## ScTi3Cr6Si8 [P1]
ML-r2SCAN meta-GGA results
resistivity at 300 K: 140 μΩ cm